Surrogate-model predictions

Zr-terminated SrZrO3(010)/Al(111) interface by ML-estimated r²SCAN+rVV10 (remark: this method failed a lab check: a work of adhesion's change between two substrates) -> work of separation 1.16 J/m²
TaO2(110) [P42/mnm] grown on MgB9N(10-11) [R-3m] by ML-estimated r²SCAN+rVV10 (remark: this method failed a lab check: work of separation) -> work of separation 2.56 J/m²
BaWO4(101)/Al(111) interface by ML-estimated r²SCAN+rVV10 (remark: this method failed a lab check: a work of adhesion's change between two substrates) -> work of separation 0.58 J/m²
C49-type TiSi2(111)/TiAl(101) interface by ML-estimated r²SCAN+rVV10 (remark: this method has passed no lab check, and failed one on pairs that react) -> work of separation 3.19 J/m²